Estimated by a model fitted to DFT

Crystal  Functional  Remark  Work of separation [J/m²]
P63/mmc ZrNi3(0001) on P3112 V6C5(0001)  ML-predicted r2SCAN+rVV10  -  4.8
Pbcn W2C(010) on Fm-3m Ir(111)  ML-predicted r2SCAN+rVV10  -  5.66
I41/amd In2S3(001) on I41/a BaMoO4(001)  ML-predicted r2SCAN+rVV10  -  0.64
orthorhombic BaCO3 (001) on a hexagonal BeO (10-10) substrate  ML-predicted r2SCAN+rVV10  -  0.46
cubic SrPd2 (111) on a cubic Pt (100) substrate  ML-predicted r2SCAN+rVV10  -  3.1
tetragonal CaZnF4 (101) on a trigonal MgBe2N2 (0001) substrate  ML-predicted r2SCAN+rVV10  -  1.23
Im-3m Ta(100) on P4/mmm NbRu(101)  ML-predicted r2SCAN+rVV10  -  4.59
cubic Pd (100) on a hexagonal BaAg5 (11-21) substrate  ML-predicted r2SCAN+rVV10  -  2.74
orthorhombic CaCl2 (010) on a SiO2 (100) (P4_12_12) substrate  ML-predicted r2SCAN+rVV10  -  1.57
P63/mmc GaSe(0001) on C2/c MgGeO3(11-1)  ML-predicted r2SCAN+rVV10  -  0.37
P63/mmc MgMoN2(0001) on Pna21 CdP2(110)  ML-predicted r2SCAN+rVV10  -  1.64
P63/mmc Lu(0001) on Fm-3m NaCl(100)  ML-predicted r2SCAN+rVV10  this method failed a lab check: work of separation  0.48